Neural-network predictions for materials that may not exist.

ML-GW (G₀W₀@r2SCAN) run on rhombohedral GaYSe2 in R-3m, #166 finished: estimated band gap in the presence of spin-orbit coupling = 1.6 eV
ML-hybrid DFT (HSE06) run on Ag2BiSnS5 in Cmc21 finished: estimated band gap in the presence of spin-orbit coupling = 0.0 eV
ML-r2SCAN+U run on CuZnTeO4 in Imma finished: estimated band gap in the presence of spin-orbit coupling = 1.4 eV
ML-hybrid DFT (HSE06) run on RbNbOBr4 in C2 finished: estimated band gap in the presence of spin-orbit coupling = 2.7 eV
ML-r2SCANh run on orthorhombic Ag2CuBa3S3 in Cmcm, #63 finished: estimated band gap in the presence of spin-orbit coupling = 0.4 eV
ML-hybrid DFT (HSE06) run on orthorhombic Cd2HgBaF8 in Pmmm, #47 finished: estimated band gap in the presence of spin-orbit coupling = 4.3 eV
ML-r2SCAN+rVV10 run on triclinic SnGa3ScSr2Te5 in P1, #1 finished: estimated band gap in the presence of spin-orbit coupling = 0.6 eV
ML-hybrid DFT (HSE06) run on tetragonal AlYO2Te in P4mm, #99 finished: estimated band gap in the presence of spin-orbit coupling = 1.6 eV
ML-DFT (r2SCAN) run on Ba2Pd4Ge3Sb in Pm finished: estimated band gap in the presence of spin-orbit coupling = 0.0 eV
ML-DFT (r2SCAN) run on ZnCdCu10Sb4 in P4/mmm finished: estimated band gap in the presence of spin-orbit coupling = 0.0 eV
ML-r2SCAN+rVV10 run on monoclinic Ga4CoPd in C2/m, #12 finished: estimated band gap in the presence of spin-orbit coupling = 0.0 eV
ML-r2SCAN+U run on trigonal TiBa2Si2O8 in P-3, #147 finished: estimated band gap in the presence of spin-orbit coupling = 3.8 eV